Approximate values from a learned model for known or invented materials:

| Compound | Symmetry | System | Method | Remark | Result |
|---|---|---|---|---|---|
| monoclinic CdV2F12(102) surface | P2_1 | from the bulk band edges | ML-r²SCAN+U | - | ionization potential 10.61 eV |
| trigonal Sr7Zn2In6Ga2 | P-31m | - | ML-DFT-r2SCAN | - | formation energy -0.47 eV per atom |
| Ni3Fe | I4/mmm | (111) surface | ML-DFT-r2SCAN | - | surface energy 2.53 J/m² |
| monoclinic CaHf4O9(13-1) surface | C2/m | - | ML-r²SCAN+U | - | surface energy 1.00 J/m² |
| FeGeOS | Pca21 | at 300 K | ML-DFT-r2SCAN | - | isotopically pure lattice thermal conductivity 1.96 W/(m K) |
| orthorhombic Sr23Hf4VO32 | Cmmm | - | ML-r²SCANh | without LO-TO splitting | highest zone-center phonon frequency 603 cm⁻¹ |
| fcc copper | - | Ba at infinite dilution | ML-DFT-r2SCAN | - | heat of solution from its element 4.31 eV |
| Ru(0001) on V2O5(001) (shcherbinaite structure) | - | - | ML-r²SCAN+rVV10 with HSE06 band edges | - | electron barrier 0.48 eV |
| V6SiSb4 | Cmcm | - | ML-DFT-r2SCAN | - | formation energy -0.30 eV per atom |
| amorphous Mg45Al40Ta15 oxide | - | - | ML-DFT-r2SCAN | a learned potential made the glass | formation energy -2.99 eV/atom |
| film of LiI(100) on Cs2GeF6(111) | - | - | ML-r²SCAN+rVV10 | this method failed a lab check | work of separation 0.21 J/m² |
| cubic Tl4GeS4 | Pa-3 | - | ML-DFT-r2SCAN | - | static dielectric constant 22.8 |
| monoclinic C7H8O2Mo2 | P2_1/c | - | ML-r²SCAN+rVV10 | - | hole mass 11.6 m_e |
| rhombohedral SrLa2HfO6 | R3 | - | ML-DFT-r2SCAN | without LO-TO splitting | highest zone-center phonon frequency 626 cm⁻¹ |
| β-YF3-type YF3(111)/Na(110) interface | - | - | ML-r²SCAN+rVV10 | this method failed a lab check | work of separation 0.47 J/m² |
| rhombohedral Zr5Si2C3(01-18) surface | R-3m | - | ML-DFT-r2SCAN | - | work function 3.29 eV |